Surrogate-model predictions for real and hypothetical materials (not first-principles results).

monoclinic Ti7Fe3Co7Bi14O46 (space group P21/c); ML-HSE06; estimated energy band gap 2.38 eV
tetragonal aluminium orthovanadate (space group I41/amd), O(i); ML-r²SCAN with HSE06 band edges (remark: further charges may be stable); (+/0) CTL above the VBM 1.28 eV